# Learned estimates of DFT results for real and hypothetical materials

ML-r2SCAN+rVV10 with HSE06 band edges run on AlPSe2S2 in C2, selenium-site vacancy (V_Se) (remark: further charges may be stable) finished: E(0/-1) - E_VBM = 2.20 eV
ML-r2SCAN with HSE06 band edges run on CuBSeS in Cc, I on Se's site (remark: further charges may be stable) finished: E(0/-1) - E_VBM = 1.93 eV
ML-DD-RSH-CAM run on Ca4LaO10B3 in Cm, lithium atom occupying a calcium lattice site (Li_Ca) (remark: further charges may be stable) finished: E(0/-1) - E_VBM = 2.26 eV
ML-DD-RSH-CAM run on NdK3P2S8 in P-4m2, antisite potassium on the phosphorus sublattice (K_P) (remark: further charges may be stable; 4f levels left out) finished: E(0/-1) - E_VBM = 1.84 eV
ML-r2SCAN+rVV10 with HSE06 band edges run on PNF2 in Cmc2_1, carbon atom occupying a fluorine lattice site (C_F) (remark: further charges may be stable) finished: E(0/-1) - E_VBM = 3.49 eV
ML-HSE06 hybrid DFT run on ordered ZnSe0.75S0.25 in P-43m, lithium atom occupying a zinc lattice site (Li_Zn) (remark: further charges may be stable) finished: E(0/-1) - E_VBM = 0.10 eV
ML-HSE06 hybrid DFT run on Pb2Hf3O8 in C2/m, Nb on Hf's site (remark: further charges may be stable) finished: E(0/-1) - E_VBM = 3.09 eV
ML-DD-RSH-CAM run on BaAsSe3 in P2_1/c, iodine atom occupying a selenium lattice site (I_Se) (remark: further charges may be stable) finished: E(0/-1) - E_VBM = 1.73 eV
ML-DD-RSH-CAM run on Cr5CsS8 in C2/m, sulfur-site vacancy (V_S) (remark: further charges may be stable) finished: E(0/-1) - E_VBM = 1.94 eV
ML-r2SCAN+rVV10 with HSE06 band edges run on ordered SiSe1.5S0.5 in Cm, antimony atom occupying a selenium lattice site (Sb_Se) (remark: further charges may be stable) finished: E(0/-1) - E_VBM = 1.97 eV
ML-r2SCAN with HSE06 band edges run on Ca2PF in Fd-3m, interstitial F (remark: further charges may be stable) finished: E(0/-1) - E_VBM = 0.53 eV
ML-r2SCAN+rVV10 with HSE06 band edges run on AuKSe in Cmcm, arsenic atom occupying a selenium lattice site (As_Se) (remark: further charges may be stable) finished: E(0/-1) - E_VBM = 1.43 eV
ML-r2SCAN with HSE06 band edges run on Bi2ErO4Cl in P4/mmm, carbon atom occupying a bismuth lattice site (C_Bi) (remark: further charges may be stable; 4f levels left out) finished: E(0/-1) - E_VBM = 1.87 eV
ML-r2SCAN with HSE06 band edges run on BeZn3O4 in I-42m, antisite oxygen on the zinc sublattice (O_Zn) (remark: further charges may be stable) finished: E(0/-1) - E_VBM = 2.19 eV
ML-r2SCAN with HSE06 band edges run on Sc2Si2O7 in P-1, phosphorus atom occupying a silicon lattice site (P_Si) (remark: further charges may be stable) finished: E(0/-1) - E_VBM = 5.51 eV
ML-HSE06 hybrid DFT run on SiP in Cmc21, O on P's site (remark: further charges may be stable) finished: E(0/-1) - E_VBM = 0.90 eV